Approximate values from a learned model for materials that may not exist (not simulated directly).

Calculations on the neutral titanium vacancy (V_Ti) in rhombohedral Ga2Ti5O3 (space group R3m, no. 160) (titanium-rich environment) with ML-DFT-r2SCAN yield an E_f of 1.54 eV.

With ML-DFT-r2SCAN, we obtain for the neutral strontium vacancy (V_Sr) in tetragonal SrNiSn3 (space group I-4m2, no. 119) (strontium-rich environment) an E_f of 2.75 eV.

Calculations on the neutral titanium vacancy (V_Ti) in cubic ScTiAl6 (space group Fm-3m, no. 225) (titanium-rich environment) with ML-DFT-r2SCAN yield an E_f of 2.34 eV.

With ML-DFT-r2SCAN, we obtain for the neutral oxygen vacancy (V_O) in monoclinic Sr9Cu2Mg4O14 (space group C2/m, no. 12) (oxygen-rich environment) an E_f of 5.23 eV.

With ML-DFT-r2SCAN, we obtain for the neutral iron vacancy (V_Fe) in hexagonal Fe3Ir (space group P6_3/mmc, no. 194) (iron-rich environment) an E_f of 1.63 eV.

With ML-DFT-r2SCAN, we obtain for a neutral O vacancy in AgSbO3 (space group R-3) (O-rich) an E_f of 2.97 eV.

With ML-DFT-r2SCAN, we obtain for a neutral Rh vacancy in Rh3Sb2Se2 (space group C2/m) (Rh-rich) an E_f of 1.05 eV.

Calculations on a neutral Sc vacancy in ScZnSn (space group F-43m) (Sc-rich) with ML-DFT-r2SCAN yield an E_f of 0.69 eV.

With ML-r2SCAN+rVV10, we obtain for the neutral oxygen vacancy (V_O) in monoclinic Hg2Zn3O5 (space group P2_1, no. 4) (oxygen-rich environment) an E_f of 1.76 eV.

With ML-DFT-r2SCAN, we obtain for a neutral N vacancy in SrCaBe4N4 (space group P-3m1) (N-rich) an E_f of 4.26 eV.

With ML-r2SCAN+U, we obtain for the neutral barium vacancy (Vac_Ba) in tetragonal Ba3BeVO7 (space group I4mm, no. 107) (barium-rich environment) an E_f of 8.10 eV.

With ML-DFT-r2SCAN, we obtain for the neutral oxygen vacancy (V_O) in tetragonal Ru3As5O16 (space group P-42_1m, no. 113) (oxygen-rich environment) an E_f of 2.32 eV.

With ML-DFT-r2SCAN, we obtain for the neutral nitrogen vacancy (V_N) in cubic Ti4N3 (space group I4_132, no. 214) (nitrogen-rich environment) an E_f of 3.81 eV.

Calculations on a neutral Nb vacancy in Hf3NbRh2 (space group P4/mmm) (Nb-rich) with ML-DFT-r2SCAN yield an E_f of 1.91 eV.

Calculations on a neutral Se vacancy in CdIn2Se4 (space group I-4) (Se-rich) with ML-r2SCAN+rVV10 yield an E_f of 2.31 eV.

With ML-DFT-r2SCAN, we obtain for the neutral sulfur vacancy (V_S) in orthorhombic Zn2Mg2S5 (space group Pbam, no. 55) (sulfur-rich environment) an E_f of 0.75 eV.

Calculations on the neutral nitrogen vacancy (V_N) in tetragonal HfTiN (space group I4_1md, no. 109) (nitrogen-rich environment) with ML-DFT-r2SCAN yield an E_f of 4.44 eV.

With ML-DFT-r2SCAN, we obtain for a neutral N vacancy in Li7Lu8N2O5 (space group Pm) (N-rich) an E_f of 4.55 eV.

With ML-DFT-r2SCAN, we obtain for the neutral platinum vacancy (V_Pt) in hexagonal Pt3Sn (space group P6_3/mmc, no. 194) (platinum-rich environment) an E_f of 0.34 eV.

With ML-DFT-r2SCAN, we obtain for the neutral nitrogen vacancy (V_N) in orthorhombic KTcN2 (space group Cmce, no. 64) (nitrogen-rich environment) an E_f of 1.89 eV.

Calculations on the neutral magnesium vacancy (V_Mg) in trigonal SrMgCaF6 (space group P-31c, no. 163) (magnesium-rich environment) with ML-r2SCAN+U yield an E_f of 13.97 eV.

With ML-r2SCAN+rVV10, we obtain for the neutral phosphorus vacancy (V_P) in orthorhombic K3TlP2 (space group Ibam, no. 72) (phosphorus-rich environment) an E_f of 1.45 eV.

Calculations on the neutral boron vacancy (V_B) in hexagonal CuNi3B2 (space group P6_422, no. 181) (boron-rich environment) with ML-DFT-r2SCAN yield an E_f of 1.05 eV.

Calculations on a neutral Tb vacancy in TbMo2SbO9 (space group C2/c) (Tb-rich) with ML-DFT-r2SCAN yield an E_f of 13.86 eV.

Calculations on the neutral palladium vacancy (V_Pd) in cubic Mg2IrPd (space group Fm-3m, no. 225) (palladium-rich environment) with ML-DFT-r2SCAN yield an E_f of 1.55 eV.

With ML-r2SCAN+rVV10, we obtain for a neutral Pd vacancy in Rb4PdP2O8 (space group P-1) (Pd-rich) an E_f of 3.13 eV.

With ML-DFT-r2SCAN, we obtain for a neutral O vacancy in NaLa2CoO6 (space group P21/c) (O-rich) an E_f of 1.68 eV.

Calculations on the neutral oxygen vacancy (Vac_O) in tetragonal MgV6Fe8As3O36 (space group I-4m2, no. 119) (oxygen-rich environment) with ML-r2SCAN+U yield an E_f of 0.46 eV.

With ML-DFT-r2SCAN, we obtain for the neutral germanium vacancy (V_Ge) in trigonal Ca3Ag2Ge (space group P-3m1, no. 164) (germanium-rich environment) an E_f of 1.97 eV.

With ML-r2SCAN+rVV10, we obtain for the neutral gallium vacancy (V_Ga) in rhombohedral GaO (space group R3m, no. 160) (gallium-rich environment) an E_f of 4.72 eV.

With ML-DFT-r2SCAN, we obtain for a neutral N vacancy in CsMo4N5 (space group P4/mmm) (N-rich) an E_f of 1.27 eV.

Calculations on a neutral O vacancy in Ta2W2O11 (space group C2/m) (O-rich) with ML-r2SCAN+U yield an E_f of 4.05 eV.